{"compound": "amorphous Ti₁₈.₈Si₁₆.₆O₅₂.₃N₁₂.₃", "method": "ML-r2SCAN", "remark": "a learned potential made the glass", "energy of formation per atom [eV per atom]": -2.55}
{"compound": "amorphous Si57Y43 oxide", "method": "ML-r2SCAN", "remark": "a learned potential made the glass", "energy of formation per atom [eV per atom]": -3.30}
{"compound": "amorphous Si73Ti27 oxide", "method": "ML-r2SCAN", "remark": "a learned potential made the glass", "energy of formation per atom [eV per atom]": -2.94}
{"compound": "amorphous Si48Al43Ti9 oxynitride with 21% N", "method": "ML-r2SCAN", "remark": "a learned potential made the glass", "energy of formation per atom [eV per atom]": -2.57}
{"compound": "amorphous Si-La-Sr-O (cation ratio Si:La:Sr = 74:16:10)", "method": "ML-r2SCAN", "remark": "a learned potential made the glass", "energy of formation per atom [eV per atom]": -3.10}
{"compound": "amorphous Si13Ge12Sb9Te47S19", "method": "ML-r²SCAN+D3", "remark": "a learned potential made the glass", "energy of formation per atom [eV per atom]": -0.12}
{"compound": "amorphous Se-As-Te-Si (10 at.% As, 7 at.% Te and 6 at.% Si, balance Se)", "method": "ML-r²SCAN+D3", "remark": "a learned potential made the glass", "energy of formation per atom [eV per atom]": -0.02}
{"compound": "amorphous Sb-Si (22 at.% Si, balance Sb)", "method": "ML-r²SCAN+D3", "remark": "a learned potential made the glass", "energy of formation per atom [eV per atom]": 0.03}
{"compound": "amorphous La₁₈.₇Si₁₄.₉Ti₄.₆O₅₂N₉.₉", "method": "ML-r2SCAN", "remark": "a learned potential made the glass", "energy of formation per atom [eV per atom]": -3.06}
{"compound": "amorphous La₂₀.₈Si₁₇.₇O₅₁.₇N₉.₉", "method": "ML-r2SCAN", "remark": "a learned potential made the glass", "energy of formation per atom [eV per atom]": -3.07}
{"compound": "amorphous Ta₁₂Si₁₁Al₁₁.₄O₅₈.₄N₇.₂", "method": "ML-r2SCAN", "remark": "a learned potential made the glass", "energy of formation per atom [eV per atom]": -2.74}
{"compound": "amorphous Sc-Si-Y-Ti-O (cation ratio Sc:Si:Y:Ti = 53:19:17:11)", "method": "ML-r2SCAN", "remark": "a learned potential made the glass", "energy of formation per atom [eV per atom]": -3.43}